Predictions of a model fitted to DFT for real and hypothetical materials (not first-principles results):

orthorhombic Ba₂CaOSb₂Zn (Immm), for T = 300 K by ML-r2SCAN+rVV10 -> monoisotopic lattice thermal conductivity 2.46 W/(m·K)
triclinic Al₉Cu₃In₂Mg₂S₁₆Se₄ (P1̄), temperature: 300 by ML-r2SCAN meta-GGA -> average lattice thermal conductivity κL at 300 K without isotope scattering (Boltzmann transport equation, r2SCAN) 3.5 W/(m·K)
triclinic MoS₂Se₂W (P1̄), temperature: 300 by ML-r2SCAN+rVV10 -> average lattice thermal conductivity κL at 300 K without isotope scattering (Boltzmann transport equation, r2SCAN) 51 W/(m·K)
tetragonal P₂SnZn (I4̄2d), for T = 300 K by ML-r2SCAN meta-GGA -> monoisotopic lattice thermal conductivity 44 W/(m·K)
monoclinic Cs₅In₂Rb₅Se₈ (P2₁/c) by ML-r2SCAN+rVV10 -> average lattice thermal conductivity κL at 300 K without isotope scattering (Boltzmann transport equation, r2SCAN) 0.249 W/(m·K)
orthorhombic CdS₃Zn₂ (Imm2) by ML-r2SCAN meta-GGA -> average lattice thermal conductivity κL at 300 K without isotope scattering (Boltzmann transport equation, r2SCAN) 13.7 W/(m·K)
trigonal K₂N₂Pd (P3̄m1) by ML-r2SCAN meta-GGA -> average lattice thermal conductivity κL at 300 K without isotope scattering (Boltzmann transport equation, r2SCAN) 5.1 W/(m·K)
β-AlNaO₂ by ML-r2SCAN+rVV10 -> average lattice thermal conductivity κL at 300 K without isotope scattering (Boltzmann transport equation, r2SCAN) 10.0 W/(m·K)
KGaSnTe3 (Cmcm), at 300 K by ML-r2SCAN+rVV10 -> monoisotopic lattice thermal conductivity 0.72 W/(m·K)
monoclinic PS₃ (C2), for T = 300 K by ML-r2SCAN+rVV10 -> monoisotopic lattice thermal conductivity 1.82 W/(m·K)
monoclinic BiBrO₃Ti (C2/m), for T = 300 K by ML-r2SCAN meta-GGA -> monoisotopic lattice thermal conductivity 2.39 W/(m·K)
NaAgZn4Ac2Se8 (P-3m1) by ML-r2SCAN meta-GGA -> average lattice thermal conductivity κL at 300 K without isotope scattering (Boltzmann transport equation, r2SCAN) 0.85 W/(m·K)